# Output of a DFT surrogate

Ta₃CoGa₃ (Cmcm), (131) slab / ML-DFT-r2SCAN / work function: 4.53 eV